# Learned estimates of DFT results for possibly hypothetical materials

With ML-r2SCAN, we obtain for CoRh2Sc6 (space group No. 189) a reflectance at a wavelength of 633 nm of 50.7 %.